# Approximate values from a learned model for possibly hypothetical materials (not first-principles results)

ML-hybrid DFT (HSE06) gives Li7 O6 Sb1 in R3 a static ε_r of 10.
ML-r2SCAN+rVV10 gives amorphous Sb54Te30S16 (remark: a learned potential made the glass) an E_form of 0.0 eV atom⁻¹.
ML-DFT (r2SCAN) gives amorphous Mo70Ti22Co8 (remark: a learned potential made the glass) an E_form of 0.2 eV atom⁻¹.
ML-HSE06 + spin-orbit coupling predicts that the Al0.75Ga0.25N–In0.0625Ga0.9375N heterointerface on a (10−10) GaN substrate (remark: this method failed a lab check) has a valence band offset E_v(Al0.75Ga0.25N) − E_v(In0.0625Ga0.9375N) of -0.5 eV.
ML-DFT (r2SCAN) predicts that Au8 Ca1 Cu1 Zn4 in I4/mmm has a predicted E_gap of 0.0 eV.
ML-r2SCAN+rVV10 with HSE06 band edges gives substitutional N on the Sb site (N_{Sb}) in Bi1 S3 Sb1 in Pnma (growth conditions giving the lowest defect formation energy) (remark: further charges may be stable) a formation energy with the Fermi level at midgap of 2.6 eV.
ML-HSE06 + spin-orbit coupling gives InP/AlAs0.6875Sb0.3125 on InP(110) (remark: this method failed a lab check) a conduction band offset E_c(AlAs0.6875Sb0.3125) − E_c(InP) of 0.6 eV.
ML-r2SCAN with HSE06's shift gives amorphous Si0.63Ta0.37O1.756N0.286 (remark: a learned potential made the glass; this method failed a lab check) a predicted Tauc band gap of 4.3 eV.
ML-DFT (r2SCAN) predicts that Ag2 In1 Sc1 Se4 in I-4 has a formation energy from the elements of -0.8 eV atom⁻¹.
ML-r2SCAN with HSE06 band edges predicts that YH2 on top of N-terminated diamond(001) (remark: this method failed a lab check) has an n-type barrier height of 3.4 eV.
an ML model of the study of adsorption in HSE06 (starting from r2SCAN's structures) gives C4 Nb1 U3(100) in Pm-3m an O adsorption energy (HSE06) of -1.5 eV.
ML-r2SCAN+rVV10 gives Ir(111) on top of TiC(001) (rock salt structure) (remark: this method failed a lab check) an interfacial cleavage energy of 3.6 J/m2.
ML-DFT-PBEsol gives Ge3 In1 Mg3 Sc2(211) in P4/mbm a work function of 3.9 eV.
an ML model of a learned potential gives amorphous Si48Y45Ta7 oxide a specific mass of 4.1 g/cm³.
ML-r2SCAN with HSE06 band edges predicts that Pt2Ga3 on CdTe(110) (remark: this method failed a lab check) has an n-type barrier height of 0.2 eV.
ML-r2SCAN+rVV10 predicts that Fr2KGdCl6 in Fm-3m has a formation energy from the elements of -2.5 eV atom⁻¹.